# A fitted model's guesses for materials that may not exist

amorphous Sn20Te51S29 by ML-r²SCAN with HSE06's shift (remark: a learned potential made the glass; this method failed a lab check) → predicted optical band gap E_g from the Tauc plot 0.53 eV
amorphous GeO2-doped ZrO2 (13 mol% GeO2) by ML-r²SCAN with HSE06's shift (remark: a learned potential made the glass; this method failed a lab check) → predicted optical band gap E_g from the Tauc plot 5.10 eV
a-Te45Se32As17Ga6 by ML-r²SCAN with HSE06's shift (remark: a learned potential made the glass; this method failed a lab check) → predicted optical band gap E_g from the Tauc plot 0.80 eV
amorphous Bi93P7 oxide by ML-r²SCAN with HSE06's shift (remark: a learned potential made the glass; this method failed a lab check) → predicted optical band gap E_g from the Tauc plot 3.11 eV
a-Ga87Ge7Te6 by ML-r²SCAN with HSE06's shift (remark: a learned potential made the glass; this method failed a lab check) → predicted optical band gap E_g from the Tauc plot 0.84 eV
a-S59Ta23Si18 by ML-r²SCAN with HSE06's shift (remark: a learned potential made the glass; this method failed a lab check) → predicted optical band gap E_g from the Tauc plot 2.15 eV
amorphous La53Hf25Al19Nb3 oxide by ML-r²SCAN with HSE06's shift (remark: a learned potential made the glass; this method failed a lab check) → predicted optical band gap E_g from the Tauc plot 5.08 eV
a-SiO2-TeO2-P2O5-TiO2 (molar ratio 72.6:12.6:5.3:9.5) by ML-r²SCAN with HSE06's shift (remark: a learned potential made the glass; this method failed a lab check) → predicted optical band gap E_g from the Tauc plot 4.41 eV
amorphous P60Cu40 oxide by ML-r²SCAN with HSE06's shift (remark: a learned potential made the glass; this method failed a lab check) → predicted optical band gap E_g from the Tauc plot 4.46 eV
a-SiO2-BaO (molar ratio 87:13) by ML-r²SCAN with HSE06's shift (remark: a learned potential made the glass; this method failed a lab check) → predicted optical band gap E_g from the Tauc plot 6.64 eV
a-Hf0.56Al0.44O0.85N0.62 by ML-r²SCAN with HSE06's shift (remark: a learned potential made the glass; this method failed a lab check) → predicted optical band gap E_g from the Tauc plot 3.72 eV
a-Y0.53Hf0.26Mg0.16La0.05O0.87N0.45 by ML-r²SCAN with HSE06's shift (remark: a learned potential made the glass; this method failed a lab check) → predicted optical band gap E_g from the Tauc plot 3.47 eV
a-Ta2O5-TiO2-WO3 (molar ratio 43.9:37.4:18.7) by ML-r²SCAN with HSE06's shift (remark: a learned potential made the glass; this method failed a lab check) → predicted optical band gap E_g from the Tauc plot 4.21 eV
a-Se81W11Te8 by ML-r²SCAN with HSE06's shift (remark: a learned potential made the glass; this method failed a lab check) → predicted optical band gap E_g from the Tauc plot 1.26 eV
a-S50Ag26Se24 by ML-r²SCAN with HSE06's shift (remark: a learned potential made the glass; this method failed a lab check) → predicted optical band gap E_g from the Tauc plot 0.89 eV
amorphous Al6Se52Ti42 by ML-r²SCAN with HSE06's shift (remark: a learned potential made the glass; this method failed a lab check) → predicted optical band gap E_g from the Tauc plot 2.17 eV
a-Ta2O5-BaO (molar ratio 48.1:51.9) by ML-r²SCAN with HSE06's shift (remark: a learned potential made the glass; this method failed a lab check) → predicted optical band gap E_g from the Tauc plot 5.07 eV
a-Te70Zn17Ge7Sb6 by ML-r²SCAN with HSE06's shift (remark: a learned potential made the glass; this method failed a lab check) → predicted optical band gap E_g from the Tauc plot 0.67 eV
a-ZrO2-MgO (molar ratio 68:32) by ML-r²SCAN with HSE06's shift (remark: a learned potential made the glass; this method failed a lab check) → predicted optical band gap E_g from the Tauc plot 5.25 eV
amorphous Si20Ge70S10 by ML-r²SCAN with HSE06's shift (remark: a learned potential made the glass; this method failed a lab check) → predicted optical band gap E_g from the Tauc plot 0.69 eV
amorphous As19In20Se48S13 by ML-r²SCAN with HSE06's shift (remark: a learned potential made the glass; this method failed a lab check) → predicted optical band gap E_g from the Tauc plot 1.56 eV
a-Se61Ge35Sb4 by ML-r²SCAN with HSE06's shift (remark: a learned potential made the glass; this method failed a lab check) → predicted optical band gap E_g from the Tauc plot 1.37 eV
a-HfO2-Ta2O5-Y2O3-SiO2 (molar ratio 72.2:10.7:7.7:9.5) by ML-r²SCAN with HSE06's shift (remark: a learned potential made the glass; this method failed a lab check) → predicted optical band gap E_g from the Tauc plot 5.10 eV
a-Te44As31Hf15Se10 by ML-r²SCAN with HSE06's shift (remark: a learned potential made the glass; this method failed a lab check) → predicted optical band gap E_g from the Tauc plot 0.98 eV